Estimates for ideal, clean interfaces

When a TiC(100)/Y2Ti2O7(100) junction is calculated with ML-estimated r2SCAN+rVV10 (remark: this method failed a lab check: work of separation), the work of separation per unit area is 0.96 J/m². We ran ML-estimated r2SCAN+rVV10 on a PbTe(100)/PbS(110) junction and found that its work of separation per unit area is 0.47 J/m². When a Pt2Si(100)/SrTl(111) junction is calculated with ML-estimated r2SCAN+rVV10, the work of separation per unit area is 2.26 J/m². When Pnma Nd2S3(101) on I4/mmm Sm2O2Te(103) is calculated with ML-estimated r2SCAN+rVV10, the work of separation per unit area is 0.84 J/m². When a SrTl(110)/Cd(0001) junction is calculated with ML-estimated r2SCAN+rVV10, the work of separation per unit area is 1.22 J/m². When an Au(110)/Ru2B3(10-11) junction is calculated with ML-estimated r2SCAN+rVV10, the work of separation per unit area is 2.84 J/m². We ran ML-estimated r2SCAN+rVV10 on Cu(001) on a PtCoO2(11−20) substrate (remark: this method has passed no lab check, and failed one on pairs that react) and found that its interface separation energy is 2.34 J/m². When a Pt2B(0001)/CaWO4(112) junction is calculated with ML-estimated r2SCAN+rVV10 (remark: this method failed a lab check: work of separation), the work of separation per unit area is 0.77 J/m². We ran ML-estimated r2SCAN+rVV10 on a TiSe2(0001)/ZrTe(11-20) junction and found that its work of separation per unit area is 0.86 J/m². When a Hf3AlN(001)/LaYO3(100) junction is calculated with ML-estimated r2SCAN+rVV10 (remark: this method failed a lab check: work of separation), the work of separation per unit area is 1.96 J/m². When an YPt3(110)/Pt2Si(112) junction is calculated with ML-estimated r2SCAN+rVV10, the work of separation per unit area is 4.34 J/m². We ran ML-estimated r2SCAN+rVV10 on a Mo2GaC(0001)/Ti2GaC(0001) junction and found that its work of separation per unit area is 5.82 J/m².